amorphous Si70Al22B8 oxynitride with 40% N
functional: ML-r²SCAN+rVV10
remark: a learned potential made the glass
E_form: -2.13 eV/atom

cubic AlCa₂NbO₆ (110) (space group Fm3̄m)
functional: ML-r2SCAN meta-GGA
specific surface energy: 1.48 J/m2

trigonal Cs₃O₆PaPb₂ (space group P3̄m1)
functional: ML-r2SCAN meta-GGA
hole effective mass: 1.83 m_e

PbZr3O2 (space group P63/mmc)
functional: ML-r2SCAN meta-GGA
ωp: 3.47 eV